Formula & Space group & Functional & Result \\
\hline
Bi$_{15}$V$_{16}$AsO$_{64}$ & I$\bar{4}$m2, no. 119 & ML-r2SCAN shifted to the HSE06 gap & refractive index at 589 nm (across c) 2.35 \\
Au$_{7}$Ga & Fm$\bar{3}$m, no. 225 & ML-r2SCAN & elastic constant (C44) 21.1 GPa \\
Rb9AsTe3 & P2/m & ML-HSE06 & estimated least direct gap 1.20 eV \\
Ba4TbGd4RuO14 & Cm & ML-r2SCAN & largest harvesting figure 0.41 GPa \\
TlSnPS$_{4}$ & Pnma, no. 62 & ML-r2SCAN+rVV10 & estimated least direct gap slope with log volume 2.80 eV \\
PtCrCO$_{6}$ & P4$_{2}$nm, no. 102 & ML-r2SCAN & electron mass (along c) 3.6 m_e \\
Na3Sr3Mn3SbS10 & P-4m2 & ML-r2SCAN & distance to the next conduction band 0.45 eV \\
LiPb$_{3}$CoO$_{6}$ & R$\bar{3}$c, no. 167 & ML-r2SCAN shifted to the HSE06 gap & onset of direct absorption at 10 per μm 2.64 eV \\
BaMgAsH & P3m1 & ML-r2SCAN + SOC & conduction spin splitting 0.5 meV \\
NiOsRh2 & Pmmm & ML-r2SCAN & resistivity times mean free path along best axis 5.23 ×10⁻¹⁶ Ω m² \\
Sr$_{2}$Sc$_{2}$Al$_{2}$PdPt & Amm2, no. 38 & ML-r2SCAN & reflectance (dip in reflectance) 41.2 % \\
Ca$_{2}$AuGa$_{7}$ & P$\bar{4}$m2, no. 115 & ML-r2SCAN & permittivity at 633 nm (ε1) 1.7 \\
Ba$_{6}$Sc$_{5}$Zn & Cmmm, no. 65 & ML-r2SCAN & resistivity times mean free path along worst axis 66 ×10⁻¹⁶ Ω m² \\
TiIrAgIn & P-31m & ML-r2SCAN & reflectance (dip in reflectance) 45.0 % \\
H$_{6}$S$_{5}$Br$_{2}$N$_{5}$ & Pnma, no. 62 & ML-r2SCAN+rVV10 shifted to the HSE06 gap & onset of direct absorption at 1 per μm 2.54 eV \\
GdY$_{3}$O$_{6}$ & C2, no. 5 & ML-r2SCAN & widest phonon gap 30 cm-1 \\
Ag$_{2}$ZnSBr$_{2}$ & Cmc2$_{1}$, no. 36 & ML-r2SCAN+rVV10 & hole density of states mass 3.65 m_e \\
Sc$_{5}$Pd$_{4}$Al & P4/mmm, no. 123 & ML-r2SCAN & reflectance (550 nm) 46.8 % \\
ScB$_{3}$S$_{6}$ & P31c, no. 159 & ML-r2SCAN + SOC & valence spin splitting coefficient α 0.0484 eV Å \\
La3GaTeAs3 & P-3m1 & ML-r2SCAN+rVV10 & elastic constant (C44) 34.3 GPa \\
Na$_{2}$Te(OH)$_{8}$ & P2$_{1}$/c, no. 14 & ML-r2SCAN & isochoric specific heat at 298 K 0.824 J/(g K) \\
BaIn$_{2}$Sn$_{4}$ & Cmmm, no. 65 & ML-r2SCAN & vibrational free energy (298 K) -78 meV/atom \\
MgCr$_{2}$Fe$_{4}$O$_{11}$ & P6$_{3}$/mmc, no. 194 & ML-r2SCAN+U & magnetisation 0.110 T \\
Cs$_{2}$Rb$_{2}$ZnBi$_{2}$ & R$\bar{3}$m, no. 166 & ML-r2SCAN+rVV10 & widest phonon gap 155 cm-1 \\